Q: What does ML-r²SCAN with hybrid band edges give for Al0.7Y0.3O1.5 in contact with single-layer WS2 (remark: a learned potential made the glass; this method failed a lab check)?
A: The conduction band offset of Al0.7Y0.3O1.5 with respect to WS2 is 2.33 eV.

Task: estimate the ML-r²SCAN with hybrid band edges result for DyN0.6O0.6 in contact with GaSb (remark: a learned potential made the glass; this method failed a lab check; 4f levels left out).
Answer: conduction band offset of Dy1O0.6N0.6 with respect to GaSb 1.11 eV

Q: What does ML-r²SCAN with hybrid band edges give for amorphous Zr0.8Pb0.2O2 on monolayer MoSe2 (remark: a learned potential made the glass; this method failed a lab check)?
A: The conduction band offset of Zr0.8Pb0.2O2 with respect to MoSe2 is 1.50 eV.

Task: estimate the ML-r²SCAN with hybrid band edges result for amorphous Ba0.7Si0.3O0.95N0.24 on 4H-SiC (remark: a learned potential made the glass; this method failed a lab check).
Answer: conduction band offset of Ba0.7Si0.3O0.95N0.24 with respect to 4H-SiC 0.24 eV

Task: estimate the ML-r²SCAN with hybrid band edges result for B0.6Si0.4O1.24N0.31 in contact with 4H-SiC (remark: a learned potential made the glass; this method failed a lab check).
Answer: conduction band offset of B0.6Si0.4O1.24N0.31 with respect to 4H-SiC 3.38 eV

Q: What does ML-r²SCAN with hybrid band edges give for amorphous Be0.5Zr0.5O0.91N0.39 on AlGaAs2 (remark: a learned potential made the glass; this method failed a lab check)?
A: The conduction band offset of Be0.5Zr0.5O0.91N0.39 with respect to AlGaAs2 is 0.70 eV.

Task: estimate the ML-r²SCAN with hybrid band edges result for amorphous Ca0.9Si0.1O1.1 on monolayer WS2 (remark: a learned potential made the glass; this method failed a lab check).
Answer: conduction band offset of Ca0.9Si0.1O1.1 with respect to WS2 3.01 eV

Q: What does ML-r²SCAN with hybrid band edges give for Sc0.7La0.3O1.5 in contact with 4H-SiC (remark: a learned potential made the glass; this method failed a lab check)?
A: The conduction band offset of Sc0.7La0.3O1.5 with respect to 4H-SiC is 0.43 eV.

Task: estimate the ML-r²SCAN with hybrid band edges result for Hf0.9Ca0.1O1.9 in contact with single-layer MoS2 (remark: a learned potential made the glass; this method failed a lab check).
Answer: conduction band offset of Hf0.9Ca0.1O1.9 with respect to MoS2 2.63 eV

Q: What does ML-r²SCAN with hybrid band edges give for Sc0.8Hf0.2O1.6 in contact with Si (remark: a learned potential made the glass; this method failed a lab check)?
A: The conduction band offset of Sc0.8Hf0.2O1.6 with respect to Si is 1.53 eV.

Q: What does ML-r²SCAN with hybrid band edges give for Si0.3Ge0.7O2 in contact with GaP (remark: a learned potential made the glass; this method failed a lab check)?
A: The conduction band offset of Ge0.7Si0.3O2 with respect to GaP is 1.22 eV.

Task: estimate the ML-r²SCAN with hybrid band edges result for GaP0.14O1.29 in contact with single-layer WSe2 (remark: a learned potential made the glass; this method failed a lab check).
Answer: conduction band offset of Ga1O1.29P0.14 with respect to WSe2 -0.40 eV

Task: estimate the ML-r²SCAN with hybrid band edges result for TaN0.45O1.82 in contact with GaN (remark: a learned potential made the glass; this method failed a lab check).
Answer: conduction band offset of Ta1O1.82N0.45 with respect to GaN 0.81 eV

Task: estimate the ML-r²SCAN with hybrid band edges result for Mg0.7Sc0.3O1.15 in contact with GaAs (remark: a learned potential made the glass; this method failed a lab check).
Answer: conduction band offset of Mg0.7Sc0.3O1.15 with respect to GaAs 1.82 eV

Task: estimate the ML-r²SCAN with hybrid band edges result for Tm0.7Si0.3O1.65 in contact with InGaP2 (remark: a learned potential made the glass; this method failed a lab check; 4f levels left out).
Answer: conduction band offset of Tm0.7Si0.3O1.65 with respect to InGaP2 2.34 eV

Task: estimate the ML-r²SCAN with hybrid band edges result for Al0.6La0.4O0.91N0.39 in contact with GaN (remark: a learned potential made the glass; this method failed a lab check).
Answer: conduction band offset of Al0.6La0.4O0.91N0.39 with respect to GaN 1.54 eV

Q: What does ML-r²SCAN with hybrid band edges give for Mg0.9Hf0.1O1.1 in contact with Ge (remark: a learned potential made the glass; this method failed a lab check)?
A: The conduction band offset of Mg0.9Hf0.1O1.1 with respect to Ge is 2.41 eV.

Q: What does ML-r²SCAN with hybrid band edges give for In0.5Sr0.5O0.91N0.23 in contact with GaN (remark: a learned potential made the glass; this method failed a lab check)?
A: The conduction band offset of In0.5Sr0.5O0.91N0.23 with respect to GaN is -0.53 eV.

Task: estimate the ML-r²SCAN with hybrid band edges result for Zn0.6Dy0.4O0.73N0.31 in contact with 4H-SiC (remark: a learned potential made the glass; this method failed a lab check; 4f levels left out).
Answer: conduction band offset of Zn0.6Dy0.4O0.73N0.31 with respect to 4H-SiC -1.19 eV

Q: What does ML-r²SCAN with hybrid band edges give for Be0.9Ti0.1O1.1 in contact with 4H-SiC (remark: a learned potential made the glass; this method failed a lab check)?
A: The conduction band offset of Be0.9Ti0.1O1.1 with respect to 4H-SiC is 0.94 eV.

Q: What does ML-r²SCAN with hybrid band edges give for B2O3 in contact with InAlAs2 (remark: a learned potential made the glass; this method failed a lab check)?
A: The conduction band offset of B2O3 with respect to InAlAs2 is 3.92 eV.

Task: estimate the ML-r²SCAN with hybrid band edges result for Ba0.9Al0.1O1.05 in contact with GaN (remark: a learned potential made the glass; this method failed a lab check).
Answer: conduction band offset of Ba0.9Al0.1O1.05 with respect to GaN 0.92 eV

Task: estimate the ML-r²SCAN with hybrid band edges result for Hf0.7La0.3O1.59N0.18 in contact with Ge (remark: a learned potential made the glass; this method failed a lab check).
Answer: conduction band offset of Hf0.7La0.3O1.59N0.18 with respect to Ge 2.50 eV

Q: What does ML-r²SCAN with hybrid band edges give for P0.8B0.2O2.3 in contact with 4H-SiC (remark: a learned potential made the glass; this method failed a lab check)?
A: The conduction band offset of P0.8B0.2O2.3 with respect to 4H-SiC is 4.71 eV.

Task: estimate the ML-r²SCAN with hybrid band edges result for Pr2O3 in contact with InAlAs2 (remark: a learned potential made the glass; this method failed a lab check; 4f levels left out).
Answer: conduction band offset of Pr2O3 with respect to InAlAs2 1.59 eV

Q: What does ML-r²SCAN with hybrid band edges give for amorphous AsTaO5 on monolayer WSe2 (remark: a learned potential made the glass; this method failed a lab check)?
A: The conduction band offset of AsTaO5 with respect to WSe2 is 0.12 eV.

Q: What does ML-r²SCAN with hybrid band edges give for amorphous Ta2O5 on 4H-SiC (remark: a learned potential made the glass; this method failed a lab check)?
A: The conduction band offset of Ta2O5 with respect to 4H-SiC is 0.35 eV.

Task: estimate the ML-r²SCAN with hybrid band edges result for ZnO in contact with 4H-SiC (remark: a learned potential made the glass; this method failed a lab check).
Answer: conduction band offset of ZnO with respect to 4H-SiC -1.85 eV

Task: estimate the ML-r²SCAN with hybrid band edges result for Y0.8Ti0.2O1.6 in contact with Si (remark: a learned potential made the glass; this method failed a lab check).
Answer: conduction band offset of Y0.8Ti0.2O1.6 with respect to Si 1.44 eV

Q: What does ML-r²SCAN with hybrid band edges give for Lu0.9Ho0.1O1.5 in contact with Ge (remark: a learned potential made the glass; this method failed a lab check; 4f levels left out)?
A: The conduction band offset of Lu0.9Ho0.1O1.5 with respect to Ge is 2.62 eV.

Q: What does ML-r²SCAN with hybrid band edges give for Pr0.7Sc0.3O1.5 in contact with 4H-SiC (remark: a learned potential made the glass; this method failed a lab check; 4f levels left out)?
A: The conduction band offset of Pr0.7Sc0.3O1.5 with respect to 4H-SiC is 0.07 eV.

Q: What does ML-r²SCAN with hybrid band edges give for amorphous Y0.8Hf0.2O1.6 on 4H-SiC (remark: a learned potential made the glass; this method failed a lab check)?
A: The conduction band offset of Y0.8Hf0.2O1.6 with respect to 4H-SiC is 0.10 eV.